Formula  Space group  Theory  Volume per atom [Å3/atom]
Li2CeYTe4  P2/m, No. 10  ML-r2SCAN+rVV10  29.5
Mg4Pd5Au  P4/mmm, No. 123  ML-DFT-r2SCAN  15.7
Ba3La2Sb4  P212121, No. 19  ML-DFT-r2SCAN  38.6
La3Al6Ag13Pd7Au10  Pmm2  ML-DFT-r2SCAN  18.0
Fr2KZnHg5Br15  C2/m, No. 12  ML-r2SCAN+rVV10  34.0
MgOsAlH2  P63/mmc, No. 194  ML-DFT-r2SCAN  11.1
TlGa(PO4)F  Pna21  ML-DFT-r2SCAN  14.3
GdZnCdFeO5  R3, No. 146  ML-DFT-r2SCAN  12.5
LaAu2Al2  R-3m, No. 166  ML-DFT-r2SCAN  21.3
TbIrIn  P-62m, No. 189  ML-DFT-r2SCAN  21.3
C3H9ClP4O7  P21, No. 4  ML-r2SCAN+rVV10  11.4
AlHf8Sn4Fe8  R-3m  ML-DFT-r2SCAN  17.3
Lu15InO16Se8  Cm, No. 8  ML-DFT-HSE06  16.4
Al5Fe3  R-3m, No. 166  ML-r2SCAN+rVV10  13.6
ZnAs2  Pnnm, No. 58  ML-r2SCAN+rVV10  22.2
Ga5PbSi3  P21/m, No. 11  ML-DFT-r2SCAN  21.2
La2Ca6In  P-3m1  ML-DFT-r2SCAN  39.0
MnSb2S4  Fd-3m  ML-HSEsol  23.7
LaIr2Be3  P6/mmm, No. 191  ML-DFT-PBEsol  14.4
Nb7Al10Ir8W  R3m, No. 160  ML-DFT-r2SCAN  16.1
TiV2GaN  P4/mmm  ML-DFT-r2SCAN  12.6
Ba2LaGaTe5  Cmc21  ML-r2SCAN+rVV10  36.8
ordered SnSe0.2S0.8  Amm2, No. 38  ML-r2SCAN+rVV10  25.1
La3Pa2O10  C2/m, No. 12  ML-DFT-r2SCAN  14.7
Ti3Fe3Ge2  R3m, No. 160  ML-DFT-r2SCAN  13.2
LiBaCrSe3  Cmcm, No. 63  ML-DFT-r2SCAN  23.6
AcInMn  R3  ML-DFT-r2SCAN  28.6
Ca2CuHfSe5  Cmc21, No. 36  ML-r2SCAN+rVV10  23.0
Tl2GeCl6  Fm-3m  ML-r2SCAN+rVV10  25.3
Re3CN  R3m  ML-DFT-r2SCAN  11.0
Ca3Mo2O7  I4/mmm, No. 139  ML-DFT-r2SCAN  12.6
Tb3As2Te  Immm, No. 71  ML-r2SCAN+rVV10  26.1